Calculated results with some random noise added

approximate HSE06 predicts that the Y-vacancy pair (Y_Hf–V_O) in HfO₂ (Pca2₁, #29) has a pair binding energy (Y_Hf⁻¹ + V_O⁰ → (Y_Hf–V_O)⁻¹, isolated defects minus complex) of 0.35 eV.